Machine-learning estimates, not calculations

| Compound | System | Method | Remark | Result |
|---|---|---|---|---|
| zinc-blende GaAs | Cu on Ga's site next to interstitial Ni | ML-estimated HSE06 | - | binding energy (positive if they attract) (Cu_Ga(-1) + Ni_i(0) → Cu_Ga–Ni_i(-1)) 0.74 eV |
| zinc-blende InP | Si on In's site next to interstitial Cl | estimated HSE06 | - | binding energy evaluated at mid-gap 0.29 eV |
| monoclinic ZrO2 | N_i interstitial beside an extra, interstitial nitrogen atom | ML-predicted HSE06 | shallow levels aren't counted | +4/+2 thermodynamic level (from VBM) 1.31 eV |
| rutile GeO2 | C on the Ge site next to Ga substituting for Ge | ML-HSE06 | - | binding energy (positive if they attract) (between neutral defects) 0.75 eV |
| 4H-SiC | Li on Si's site next to interstitial H | estimated HSE06 | - | binding energy of the complex formed via Li_Si(-2) + H_i(+1) → Li_Si–H_i(-1) 2.97 eV |
| α-quartz SiO2 | Hf_i(0) | ML-estimated r2SCAN | - | diffusion barrier 1.34 eV |
| β-Ga2O3 | V_O defect paired with the Ag_Ga substitutional defect at nearest-neighbour distance | surrogate HSE06 | - | pair binding energy at total charge 0 2.68 eV |
| germanium | Ag on Ge's site next to B on Ge's site | surrogate HSE06 | - | complex binding energy, Ag_Ge(0) + B_Ge(-1) + h⁺ → Ag_Ge–B_Ge(0) 0.25 eV |